Predictions of a model fitted to DFT for possibly hypothetical materials (not calculations).

According to ML-HSE06, a Dy_La center in monoclinic barium lanthanum silver sulfide (Ba2LaAg5S6) in C2/m, No. 12 (remark: further charges may be stable; 4f levels left out) has a transition level above valence band (+1/0) of 0.01 eV. According to ML-DD-RSH-CAM, a H_i center in cubic hafnium vanadate in Pa-3, No. 205 (remark: further charges may be stable) has a transition level above valence band (+1/0) of 3.28 eV. According to ML-r2SCAN with HSE06 band edges, a Ni_Zn center in orthorhombic ZnSnAsP in I2_12_12_1, No. 24 (remark: further charges may be stable) has a transition level above valence band (+1/0) of 0.08 eV. According to ML-HSE06, Tm on W's site in WTe2 in P63/mmc (remark: further charges may be stable; 4f levels left out) has a transition level above valence band (+1/0) of 0.12 eV. According to ML-r2SCAN with HSE06 band edges, a V_Hf center in monoclinic HfO2 (hafnium dioxide) in P2_1/c, No. 14 (remark: further charges may be stable) has a transition level above valence band (+1/0) of 0.80 eV. According to ML-HSE06, a V_Bi center in tetragonal Hf2Ni2GaBi intermetallic in I-42d, No. 122 (remark: further charges may be stable) has a transition level above valence band (+1/0) of 0.36 eV. According to ML-DD-RSH-CAM, a K_Ba center in orthorhombic barium aluminum oxide (Ba2Al6O11) in Pnnm, No. 58 (remark: further charges may be stable) has a transition level above valence band (+1/0) of 0.92 eV. According to ML-r2SCAN with HSE06 band edges, a Ti_Zr center in orthorhombic CaZrO3 (calcium zirconium trioxide) in Pnma, No. 62 (remark: further charges may be stable) has a transition level above valence band (+1/0) of 0.85 eV. At the ML-r2SCAN+rVV10 with HSE06 band edges level, a Sr_K center in orthorhombic potassium silver antimonide (K2AgSb) in Cmcm, No. 63 (remark: further charges may be stable) shows a transition level above valence band (+1/0) of 1.64 eV. According to ML-HSE06, Mn on As's site in AsO2 in P21 (remark: further charges may be stable) has a transition level above valence band (+1/0) of 0.73 eV. According to ML-r2SCAN with HSE06 band edges, a V_F center in monoclinic magnesium iron fluoride (MgFe2F8) in P2_1/c, No. 14 (remark: further charges may be stable) has a transition level above valence band (+1/0) of 4.04 eV. At the ML-HSE06 level, Te on Br's site in Mg2BrCl3 in R-3m (remark: further charges may be stable) shows a transition level above valence band (+1/0) of 1.69 eV. At the ML-HSE06 level, a Si_Ga center in monoclinic ordered Ga0.25Al0.75N in Pm, No. 6 (remark: further charges may be stable) shows a transition level above valence band (+1/0) of 4.92 eV. According to ML-HSE06, a N_Se center in tetragonal strontium gold selenide (SrAu2Se4) in I4_1/a, No. 88 (remark: further charges may be stable) has a transition level above valence band (+1/0) of 0.19 eV. At the ML-HSE06 level, Ge vacancy in GeO2 in P42/mnm (remark: further charges may be stable) shows a transition level above valence band (+1/0) of 0.96 eV. At the ML-HSE06 level, a H_i center in tetragonal AgGa3As2Se2 in P-4m2, No. 115 (remark: further charges may be stable) shows a transition level above valence band (+1/0) of 0.94 eV. At the ML-r2SCAN+rVV10 with HSE06 band edges level, a Ba_K center in orthorhombic potassium niobium selenide (K3NbSe4) in Pnma, No. 62 (remark: further charges may be stable) shows a transition level above valence band (+1/0) of 2.09 eV. At the ML-r2SCAN+rVV10 with HSE06 band edges level, a S_i center in cubic SrS (strontium monosulfide) in Fm-3m, No. 225 (remark: further charges may be stable) shows a transition level above valence band (+1/0) of 0.37 eV. According to ML-HSE06, a N_O center in cubic Y2(CO3)3 (diyttrium tricarbonate) in I2_13, No. 199 (remark: further charges may be stable) has a transition level above valence band (+1/0) of 2.49 eV. According to ML-HSE06, a Sb_Sn center in monoclinic cesium beryllium tin telluride (Cs2BeSnTe4) in C2/c, No. 15 (remark: further charges may be stable) has a transition level above valence band (+1/0) of 0.57 eV. According to ML-HSE06, a Ti_Al center in orthorhombic CdAl2Se4 (cadmium aluminum selenide) in Fddd, No. 70 (remark: further charges may be stable) has a transition level above valence band (+1/0) of 1.19 eV. At the ML-HSE06 level, a C_O center in triclinic RbZn2(HAsO4)(AsO4) in P-1, No. 2 (remark: further charges may be stable) shows a transition level above valence band (+1/0) of 3.22 eV. According to ML-HSE06, an O_i center in orthorhombic NbBi2PO8 in Pnma, No. 62 (remark: further charges may be stable) has a transition level above valence band (+1/0) of 1.00 eV. According to ML-DD-RSH-CAM, a Si_As center in orthorhombic calcium silver arsenide (CaAgAs) in Pnma, No. 62 (remark: further charges may be stable) has a transition level above valence band (+1/0) of 0.01 eV.